ML-HSE06 hybrid DFT gives Y4Mg8Ti2N10O3 (space group P-1) a predicted energy gap of 2.48 eV.
ML-r2SCAN+rVV10 predicts that non-crystalline Al/P-doped SiO2 (14 cation % Al and 10 cation % P) (remark: a learned potential made the glass) has a Young's modulus of 68 GPa.